Estimates for ideal, clean interfaces

estimated r²SCAN+rVV10 gives a film of rhombohedral Sb2TeSe2(0001) on trigonal magnesium iodide (0001) a work of separation per unit area of 0.24 J/m². estimated r²SCAN+rVV10 predicts that I4/mmm Ba2SnO4(001) on F-43m GaSb(110) has a work of separation per unit area of 0.32 J/m². estimated r²SCAN+rVV10 predicts that a film of hexagonal titanium diboride (10-12) on cubic lead selenide (100) (remark: this method failed a lab check: work of separation) has a work of separation per unit area of 2.3 J/m². estimated r²SCAN+rVV10 gives an antimony(0001) coating on titanium dioxide (100) (rutile structure) (remark: this method failed a lab check: a work of adhesion's change between two substrates) an interface separation energy of 0.28 J/m².